formula & functional & electron barrier from the substrate into the film [eV] \\
\hline
Pbcn CaB2O4(001) on Immm CsS(011), fit 2 & ML-r²SCAN+rVV10 with HSE06 band edges & 1.05 \\
cubic PbSe (100) deposited on tetragonal LuPO4 (110) & ML-r²SCAN+rVV10 with HSE06 band edges & -3.59 \\
cubic CsF (100) deposited on cubic CaS (100) & ML-r²SCAN+rVV10 with HSE06 band edges & -0.05 \\
rock-salt KF (100) deposited on orthorhombic GeSe (100) & ML-r²SCAN+rVV10 with HSE06 band edges & 3.80 \\